Surrogate-model predictions for materials that may not exist:

ML-r²SCAN+rVV10 run on Ti₀.₆₁Nb₀.₂₂Si₀.₁₇O₂.₁₁ glass (remark: a learned potential made the glass) finished: energy of formation from the elements = -3.12 eV/atom
ML-r²SCAN+rVV10 run on Si₀.₈Ga₀.₁₄Ge₀.₀₆O₁.₉₃ glass (remark: a learned potential made the glass) finished: energy of formation from the elements = -2.75 eV/atom
ML-r²SCAN+rVV10 run on Ge₀.₀₉As₀.₅₆S₀.₃₅ glass (remark: a learned potential made the glass) finished: energy of formation from the elements = -0.02 eV/atom
ML-r²SCAN+rVV10 run on Co₀.₂₆Hf₀.₂₁Ge₀.₃Se₀.₂₃ glass (remark: a learned potential made the glass) finished: energy of formation from the elements = -0.50 eV/atom
ML-r²SCAN+rVV10 run on amorphous Sn55Al26Si19 oxide (remark: a learned potential made the glass) finished: energy of formation from the elements = -2.28 eV/atom
ML-r²SCAN+rVV10 run on La₀.₄₇Ga₀.₃₃Si₀.₁₁In₀.₀₉O₁.₅₅₅ glass (remark: a learned potential made the glass) finished: energy of formation from the elements = -2.97 eV/atom
ML-r²SCAN+rVV10 run on amorphous Hf84Ba16 oxide (remark: a learned potential made the glass) finished: energy of formation from the elements = -3.69 eV/atom
ML-r²SCAN+rVV10 run on Bi₀.₆₅Pb₀.₂₄Ta₀.₁₁O₁.₄₉ glass (remark: a learned potential made the glass) finished: energy of formation from the elements = -1.54 eV/atom
ML-r²SCAN+rVV10 run on Zr₀.₆₁Hf₀.₂₁Ge₀.₁₈O₂ glass (remark: a learned potential made the glass) finished: energy of formation from the elements = -3.34 eV/atom
ML-r²SCAN+rVV10 run on amorphous B64C36 at 1.886 g/cm³ (remark: a learned potential made the glass) finished: energy of formation from the elements = 0.40 eV/atom
ML-DFT-r2SCAN run on Ni₀.₅₃La₀.₂₂Cr₀.₁B₀.₁₅ glass (remark: a learned potential made the glass) finished: energy of formation from the elements = -0.16 eV/atom
ML-r²SCAN+rVV10 run on Mg₀.₅₅N₀.₂₈H₀.₁₇ glass (3.210 g/cm3) (remark: a learned potential made the glass) finished: energy of formation from the elements = -0.34 eV/atom